Machine-learning estimates, not calculations

With ML-estimated HSE06, we obtain for Sr on the Al sublattice with the In_Al substitutional defect as its nearest neighbour in alpha-Al2O3 a charge-conserving binding energy for In_Al(0) + Sr_Al(+1) → In_Al–Sr_Al(+1) of 0.21 eV.